Estimates for ideal, clean interfaces

[estimated r²SCAN+rVV10] TiAl(001) [P4/mmm] grown on ZnS(10-10) [P63mc] (remark: this method failed a lab check: work of separation): W_sep = 2.8 J m-2
[estimated r²SCAN+rVV10] WB2(0001) [P63/mmc] grown on AlAs(110) [F-43m] (remark: this method failed a lab check: work of separation): W_sep = 2.88 J m-2
[estimated r²SCAN+rVV10] P-3m1 NiTe2(0001) on F-43m ZnS(110) (remark: this method failed a lab check: work of separation): W_sep = 0.27 J m-2
[estimated r²SCAN+rVV10] MoC(10-10) [P-6m2] grown on IrGe4(10-11) [P3121]: W_sep = 2.35 J m-2